Estimates for ideal, clean interfaces

Calculations on Ba<sub>3</sub>SnO (100) (Pm-3m) covered by Pd<sub>3</sub>S (001) (Cmcm) with surrogate r2SCAN+rVV10 yield a work of separation per unit area of 2.5 J/m2.
Calculations on P21/c LaTaO4(100) on F-43m BeTe(110) with surrogate r2SCAN+rVV10 yield a work of separation per unit area of 1.1 J/m2.